| Compound | Symmetry | Method | Shear modulus [GPa] |
|---|---|---|---|
| Ra2AcZr2IrO7 | P21/m | ML-DFT-PBEsol | 63 |